# Surrogate-model predictions for possibly hypothetical materials

[ML-r2SCAN meta-GGA] monoclinic La4ZrTi2Ga11O9 [C2/m]: imaginary dielectric function ε_2 (interband only) at 0.5 eV = 17.9
[ML-r2SCAN meta-GGA] cubic TaGePtGa [F-43m]: imaginary dielectric function ε_2 (interband only) at 0.5 eV = 20.8
[ML-r2SCAN meta-GGA] monoclinic KSrSc6Au8Ge8 [C2/m]: imaginary dielectric function ε_2 (interband only) at 0.5 eV = 25.0
[ML-r2SCAN meta-GGA] rhombohedral BaZnAl2 [R-3m]: imaginary dielectric function ε_2 (interband only) at 0.5 eV = 31.3
[ML-r2SCAN meta-GGA] Y2TiPt21 [P4/nmm]: imaginary dielectric function ε_2 (interband only) at 0.5 eV = 135
[ML-r2SCAN meta-GGA] orthorhombic Ba2Zn3Si [Fmmm]: imaginary dielectric function ε_2 (interband only) at 0.5 eV = 45.1
[ML-r2SCAN meta-GGA] monoclinic AgAu5Sc6 [C2/m]: imaginary dielectric function ε_2 (interband only) at 0.5 eV = 88
[ML-r2SCAN meta-GGA] hexagonal Y3RhIn2Al3 [P-62m]: imaginary dielectric function ε_2 (interband only) at 0.5 eV = 32.0
[ML-r2SCAN meta-GGA] hexagonal VWAl6 [P-6m2]: imaginary dielectric function ε_2 (interband only) at 0.5 eV = 26.9
[ML-r2SCAN meta-GGA] tetragonal La2Si2Ge2RuAu3 [P-4m2]: imaginary dielectric function ε_2 (interband only) at 0.5 eV = 54
[ML-r2SCAN meta-GGA] SrIr8Bi3 [P2/c]: imaginary dielectric function ε_2 (interband only) at 0.5 eV = 63
[ML-r2SCAN meta-GGA] Pd4Ag2Zn3 [C2/m]: imaginary dielectric function ε_2 (interband only) at 0.5 eV = 47
[ML-r2SCAN meta-GGA] orthorhombic Al2ZrRh3 [Cmmm]: imaginary dielectric function ε_2 (interband only) at 0.5 eV = 42.1
[ML-r2SCAN meta-GGA] tetragonal SrMgAg2Ge [I-4m2]: imaginary dielectric function ε_2 (interband only) at 0.5 eV = 42.0
[ML-r2SCAN meta-GGA] monoclinic La2GaAl2 [C2/m]: imaginary dielectric function ε_2 (interband only) at 0.5 eV = 46
[ML-r2SCAN meta-GGA] orthorhombic La2Y4Ga9Rh6 [Cmcm]: imaginary dielectric function ε_2 (interband only) at 0.5 eV = 70
[ML-r2SCAN meta-GGA] monoclinic Ba5Zr4In2Co [Cc]: imaginary dielectric function ε_2 (interband only) at 0.5 eV = 42.0
[ML-r2SCAN meta-GGA] hexagonal Ta4GeSiC2 [P-6m2]: imaginary dielectric function ε_2 (interband only) at 0.5 eV = 38.0
[ML-r2SCAN meta-GGA] orthorhombic TmNiGa [Pnma]: imaginary dielectric function ε_2 (interband only) at 0.5 eV = 75
[ML-r2SCAN meta-GGA] orthorhombic ScRhAg [Imm2]: imaginary dielectric function ε_2 (interband only) at 0.5 eV = 30.2
[ML-r2SCAN meta-GGA] tetragonal BaSr2LaAu [I-4m2]: imaginary dielectric function ε_2 (interband only) at 0.5 eV = 56
[ML-r²SCAN+rVV10] Li3IrCl8 [R3m]: imaginary dielectric function ε_2 (interband only) at 0.5 eV = 4.8
[ML-r2SCAN meta-GGA] monoclinic Tm15Ga5Si10B3 [Cm]: imaginary dielectric function ε_2 (interband only) at 0.5 eV = 41.9
[ML-r2SCAN meta-GGA] trigonal Y3Pd2Ga [P-3m1]: imaginary dielectric function ε_2 (interband only) at 0.5 eV = 85